Output of a DFT surrogate:

[ML-r2SCAN+rVV10] La4Zr4Ga2Se10S (space group Cmc21, no. 36): plasma frequency ω_p = 1.56 eV
[ML-r2SCAN meta-GGA] Zr2Pd4Zn3 (space group C2/m, no. 12): plasma frequency ω_p = 3.51 eV
[ML-r2SCAN meta-GGA] NaCo4Au (space group F-43m, no. 216): plasma frequency ω_p = 5.17 eV
[ML-r2SCAN meta-GGA] HfZr2CrAs3 (space group Pmma, no. 51): plasma frequency ω_p = 2.46 eV
[ML-r2SCAN meta-GGA] Al3SnSe2O8 (space group F-43m, no. 216): plasma frequency ω_p = 1.34 eV
[ML-r2SCAN meta-GGA] CaAl4Zn4GaFe15 (space group P4/mmm, no. 123): plasma frequency ω_p = 4.10 eV
[ML-r2SCAN+rVV10] Sc4CMg2 (space group C2/m): plasma frequency ω_p = 2.33 eV
[ML-r2SCAN meta-GGA] Sr2Zn5Ga3 (space group Ibam, no. 72): plasma frequency ω_p = 4.96 eV
[ML-r2SCAN meta-GGA] ScAl15Fe3Pt2 (space group I41md, no. 109): plasma frequency ω_p = 1.88 eV
[ML-r2SCAN meta-GGA] SrMg7ZnCo5Hg2 (space group P4/mmm, no. 123): plasma frequency ω_p = 3.44 eV
[ML-r2SCAN meta-GGA] ZrVGa15Fe3Rh2 (space group Pmmn, no. 59): plasma frequency ω_p = 1.85 eV
[ML-r2SCAN meta-GGA] Zr3SiC2 (space group P63/mmc, no. 194): Drude plasma frequency calculated with r2SCAN = 4.49 eV
[ML-r2SCAN meta-GGA] AlIn6CuSi2 (space group Pm): plasma frequency ω_p = 5.47 eV
[ML-r2SCAN meta-GGA] Ru3Zn (space group P-3m1, no. 164): plasma frequency ω_p = 5.54 eV
[ML-r2SCAN+rVV10] Cs2Yb2AsP (space group P4mm): plasma frequency ω_p = 0.63 eV
[ML-r2SCAN+rVV10] SrZr2Pd2 (space group I4/mmm, no. 139): plasma frequency ω_p = 3.38 eV